# Predictions of a model fitted to DFT for known or invented materials (not first-principles results)

| Compound | Space group | Functional | Spectral width of the hyperbolic regime [eV] |
|---|---|---|---|
| TiNi₆Mg₆ | Immm, #71 | ML-DFT (r2SCAN) | 0.000 |
| Ir₂Tl | C222₁, #20 | ML-DFT (r2SCAN) | 0.000 |
| Ba₂Al₃Zn₁₅Ni₂Pt₉ | R3̄, #148 | ML-DFT (r2SCAN) | 0.000 |
| K₂InNi₁₂Sn₉W | P1, #1 | ML-DFT (r2SCAN) | 0.000 |
| Ca₃Mn₈In₂Ni₄Pd₁₂ | C2/m, #12 | ML-DFT (r2SCAN) | 0.000 |
| NiIr3 | P4/mmm | ML-DFT (r2SCAN) | 0.000 |
| Ga₄PtZn₃ | P4/mmm, #123 | ML-DFT (r2SCAN) | 0.000 |
| SrZn4AgIn2 | R-3m | ML-DFT (r2SCAN) | 0.000 |
| Ti₄CrNb₃ | P4/mmm, #123 | ML-DFT (r2SCAN) | 0.000 |
| TiYZrRh | P3m1, #156 | ML-DFT (r2SCAN) | 0.000 |
| Cu₅Ni₇Au₅ | Immm, #71 | ML-DFT (r2SCAN) | 0.000 |
| CaAcN | P3m1, #156 | ML-r2SCAN+rVV10 | 0.001 |